Surrogate-model predictions

ML-predicted HSE06 gives Fe on Cu's site next to interstitial Co in Cu2O (Pn-3m) (remark: shallow levels aren't counted) a transition level above valence band (+1/0) of 1.19 eV.
ML-HSE06 predicts that P replacing a Hf atom beside an In_Hf substitution in baddeleyite-type HfO2 (remark: shallow levels aren't counted) has a transition level above valence band (0/-2) of 4.27 eV.
ML-estimated HSE06 predicts that Ti on Zn's site next to interstitial Cr in InGaZnO4 (P2/m) (an ordered alloy) (remark: shallow levels aren't counted) has a thermodynamic charge transition level (+4/+3) from the valence band of 1.42 eV.
surrogate HSE06 predicts that the Cl-on-P substitution as a nearest neighbour of O on the P sublattice in zinc-blende GaP (remark: shallow levels aren't counted) has a ε(+3/+1) above the valence band maximum of 0.55 eV.
surrogate HSE06 hybrid DFT gives interstitial Na next to interstitial vanadium (V, which isn't a vacancy) in diamond cubic Si (Fd-3m) (remark: shallow levels aren't counted) a (+/0) charge transition level above the VBM of 0.92 eV.
ML-HSE06 predicts that substitutional Al on the In sublattice paired with a Mn_In substitution in zinc-blende InP (remark: shallow levels aren't counted) has a position of the 0/-1 level above the VBM of 0.5 eV.
ML-predicted HSE06 predicts that Li at an interstitial site immediately neighbouring the N_i defect in hexagonal La2O3 (remark: shallow levels aren't counted) has a location of ε(0/-2) above the valence band edge of 5.11 eV.
ML-HSE06 predicts that the Sn_Ga-V_Sb complex in zinc-blende GaSb (remark: shallow levels aren't counted) has a transition level above valence band (0/-1) of 0.57 eV.
surrogate HSE06 predicts that interstitial Mn beside Sc on the Ge site in zinc-blende SiGe (an ordered alloy) (remark: shallow levels aren't counted) has a transition level above valence band (+1/0) of 0.57 eV.
ML-predicted HSE06 gives a complex of substitutional Zn on the Zr site and the F-on-O substitution at nearest-neighbour separation in HfZrO4 (Pc) (an ordered alloy) (remark: shallow levels aren't counted) an energy of the +1/0 transition above the valence band top of 0.95 eV.
estimated HSE06 gives substitutional Mo on the Ga site with interstitial Na as its nearest neighbour in monoclinic Ga2O3 (remark: shallow levels aren't counted) a transition level for +2/+1 relative to the VBM of 2.72 eV.
ML-estimated HSE06 predicts that substitutional Sc on the Ca site paired with substitutional Sb on the Ca site at nearest-neighbour distance in α-CaF2 (remark: shallow levels aren't counted) has a (-3/-4) level measured from the valence band maximum of 9.31 eV.